Calculated results with some random noise added

[approximate HSE06] monoclinic HfO2 (P21/c), N_O substitutional defect next to Y on the Hf sublattice: binding energy (positive if they attract) (Fermi level at the conduction band's bottom) = -0.43 eV
[approximate HSE06] wurtzite GaN (P63mc), calcium substituting for gallium paired with an extra, interstitial fluorine atom (remark: Ca_Ga–F_i(0) can rearrange into a lower defect; Ca_Ga–F_i can rearrange into a lower defect; F_i can rearrange into a lower defect): binding energy in the neutral charge state = 1.43 eV
[approximate HSE06] 4H-SiC, Ga_Si substitutional defect and substitutional Ga on the Si site on neighbouring sites: Fermi-level-dependent binding energy at the conduction band's bottom = -0.81 eV
[approximate HSE06] Hf0.5Zr0.5O2 in hafnia's polar orthorhombic form, with Hf and Zr in alternate (001) planes, Hf monovacancy and F at a site normally held by O side by side (remark: the host may rearrange around F_O–v_Hf(0); F_O–v_Hf can rearrange into a lower defect): CBM-referenced depth of ε(0/-3) = 4.16 eV